Machine-learning estimates, not calculations

* Ga4GeO8(001) (C2/m) with a NaBr(110) (Fm-3m) overlayer: ML-predicted r²SCAN+rVV10 work of separation 0.4 J/m²
* LuRh2(110) (Fd-3m) with an Y2C(10-14) (R-3m) overlayer: ML-predicted r²SCAN+rVV10 work of separation 3.4 J/m²
* Hf5Ge3(10-11) (P63/mcm) with a Sc5Ge3(10-11) (P63/mcm) overlayer: ML-predicted r²SCAN+rVV10 work of separation 3.2 J/m²
* R3m NiS(02-21) on Im-3m Nb(110): ML-predicted r²SCAN+rVV10 work of separation 3.9 J/m²
* YSe(100) (Fm-3m) with a TbAs(100) (Fm-3m) overlayer: ML-predicted r²SCAN+rVV10 work of separation 1.5 J/m²
* Mg2SiO4(010) (Pnma) with a ThIr5(11-21) (P6/mmm) overlayer: ML-predicted r²SCAN+rVV10 (remark: this method failed a lab check: work of separation) work of separation 1.9 J/m²
* YAlO3(100) (Pnma) with a NiSi2(110) (Fm-3m) overlayer: ML-predicted r²SCAN+rVV10 (remark: this method failed a lab check: work of separation) work of separation 1.4 J/m²
* Ca3PN(110) (Pm-3m) with a ScAlN2(010) (Pmc21) [wurtzite (10-10)] overlayer: ML-predicted r²SCAN+rVV10 work of separation 1.2 J/m²
* CsPbF3(100) (Pm-3m) with a TlI(111) (Cmcm) overlayer: ML-predicted r²SCAN+rVV10 work of separation 0.3 J/m²
* LuPd(100) (Pm-3m) with a Nb3Sn(100) (Pm-3n) overlayer: ML-predicted r²SCAN+rVV10 work of separation 3.2 J/m²
* Sn(101) (I41/amd) with a PtSe2(0001) (P-3m1) overlayer: ML-predicted r²SCAN+rVV10 work of separation 0.6 J/m²
* WO3(001) (P4/nmm) with a Ti2O3(01-12) (R-3c) overlayer: ML-predicted r²SCAN+rVV10 (remark: this method failed a lab check: work of separation) work of separation 1.7 J/m²
* LuIr2(111) (Fd-3m) with a Ti6O(10-10) (P-31c) overlayer: ML-predicted r²SCAN+rVV10 work of separation 5.5 J/m²
* Au(001) bonded to Si-terminated W5Si3(110): ML-predicted r²SCAN+rVV10 (remark: this method has passed no lab check, and failed one on pairs that react) work of separation 2.4 J/m²
* K(110) bonded to KMgF3(110): ML-predicted r²SCAN+rVV10 (remark: this method failed a lab check: a work of adhesion's change between two substrates) work of separation 0.4 J/m²
* PbF2(110) (Fm-3m) with a Pd3S(001) (Cmcm) overlayer: ML-predicted r²SCAN+rVV10 (remark: this method failed a lab check: work of separation) work of separation 1 J/m²
* C2/c ZrMo2O8(001) on I-42d CuAlSe2(110): ML-predicted r²SCAN+rVV10 work of separation 0.8 J/m²
* Co(0001) bonded to TaSi2(0001): ML-predicted r²SCAN+rVV10 (remark: this method has passed no lab check, and failed one on pairs that react) work of separation 4.5 J/m²
* LaRu2(100) (Fd-3m) with a K(100) (Im-3m) overlayer: ML-predicted r²SCAN+rVV10 work of separation 1.1 J/m²
* Fm-3m InTe(111) on P-3m1 AgScSe2(10-14): ML-predicted r²SCAN+rVV10 (remark: this method failed a lab check: work of separation) work of separation 0.8 J/m²
* ZrSe2(0001) (P-3m1) with a Ta2Si(101) (I4/mcm) overlayer: ML-predicted r²SCAN+rVV10 (remark: this method failed a lab check: work of separation) work of separation 1.3 J/m²
* Pt2Si(101) (I4/mmm) with a Pt(100) (Fm-3m) overlayer: ML-predicted r²SCAN+rVV10 work of separation 3.4 J/m²
* ZnSiAs2(110) (I-42d) with an AlSb(110) (F-43m) overlayer: ML-predicted r²SCAN+rVV10 work of separation 0.9 J/m²
* Cu2ZnSiS4(010) (Pmn21) with a MgS(100) (Fm-3m) overlayer: ML-predicted r²SCAN+rVV10 work of separation 0.4 J/m²
* WC(10-11) (P-6m2) with a NiB(010) (Cmcm) overlayer: ML-predicted r²SCAN+rVV10 work of separation 3.8 J/m²
* Rb2PtCl6(100) (Fm-3m) with a Ta2Te3(20-1) (C2/m) overlayer: ML-predicted r²SCAN+rVV10 (remark: this method failed a lab check: work of separation) work of separation 0.2 J/m²
* Y(0001) bonded to NaCl(001): ML-predicted r²SCAN+rVV10 (remark: this method failed a lab check: a work of adhesion's change between two substrates) work of separation 0.4 J/m²
* P63/mmc Mo2GaC(0001) on Pbcn W2C(010): ML-predicted r²SCAN+rVV10 work of separation 5.6 J/m²
* P2/c ScTaO4(010) on P2/c InTaO4(010): ML-predicted r²SCAN+rVV10 work of separation 2.2 J/m²
* BaSe(100) (Fm-3m) with a Ti3AlC(100) (Pm-3m) overlayer: ML-predicted r²SCAN+rVV10 (remark: this method failed a lab check: work of separation) work of separation 0.9 J/m²
* P-6m2 MoC(10-10) on I-42d CuAlTe2(110): ML-predicted r²SCAN+rVV10 (remark: this method failed a lab check: work of separation) work of separation 1.5 J/m²
* MoSe2(0001) (P63/mmc) with a TiSi(110) (Pnma) overlayer: ML-predicted r²SCAN+rVV10 (remark: this method failed a lab check: work of separation) work of separation 0.6 J/m²